Estimates, from a fitted model

For each compound: ML-estimated band gap [eV]; ML-estimated modulus of rigidity [GPa]; ML-estimated formation enthalpy [eV atom⁻¹]; ML-estimated thermal conductivity κ [W/(m K)]
In0.97Ga0.03P is 1.41 33.9 -0.35 26.3
CuC2S2NO is 2.35 8.0 -0.13 2.10
Fe0.97Cu0.03AsO is 0.49 90 -1.0 6.4
Sr4ZnRe2S12 is 1.54 22.3 -1.3 1.09
CdAlYbAs2O5 is 2.24 43.7 -2.2 2.95
SmNi0.92Sb0.96Bi0.04 is 0.17 52 -1.0 2.24
Tb0.7Eu0.3ErCuS3 is 1.70 37.1 -1.9 1.02
CeCrSiSe2 is 0.63 33.8 -1.2 1.53